* Na9Al4GaSb5P12 (#157): ML-HSE estimated bandgap 0.0 eV
* K2Ba3Sm2ThTe11 (#44), (001) surface: ML-r²SCAN surface energy per unit area 0.2 J/m2
* BaHgO2 (#166): ML-PBE0 (remark: without LO-TO splitting) top zone-centre optical mode 694 1/cm
* Ba2Rh2In (#15), (010) surface: ML-r²SCAN surface energy per unit area 0.7 J/m2
* Tl2YU2Se6 (#12): ML-r²SCAN+rVV10 estimated bandgap 0.0 eV
* amorphous Cu84In16 oxide: ML-r²SCAN+rVV10 (remark: a learned potential made the glass) gravimetric density 6.0 g/cm3
* Lu3MnAl2Si2 (R3m): ML-HSE estimated bandgap 0.0 eV
* AlSb–AlSb heterointerface, coherently strained to (001)-oriented GaSb: ML-HSE06 + SOC (remark: this method failed a lab check) conduction band lineup (second layer measured from the first layer) 0.0 eV
* YHoHfS5 (#15), migration of the holmium interstitial, ion charge: 2, path: the easiest: ML-r²SCAN on a learned potential's paths barrier height for migration 1.6 eV
* GeSiS4 (I-4), F on S's site: ML-HSE (remark: further charges may be stable) (0/+1) level relative to the valence band maximum 1.8 eV
* InGaSb (In fraction 0.9375)–In0.3125Al0.6875As0.25Sb0.75 heterointerface, coherently strained to (001)-oriented In0.9375Ga0.0625Sb: ML-HSE06 + SOC (remark: this method failed a lab check) conduction band lineup (In0.3125Al0.6875As0.25Sb0.75 measured from In0.9375Ga0.0625Sb) 0.5 eV
* Pd in the Mo matrix (T = 750 K): ML-r²SCAN Gibbs free energy of grain boundary segregation -1.1 eV